monoclinic TiS3(001)/cubic NbO(100) interface | ML-r²SCAN+rVV10 (remark: this method failed a lab check) | work of separation 3.12 J/m²
MgHgZn2S4 in P-4m2 | ML-r²SCAN | formation energy -0.94 eV per atom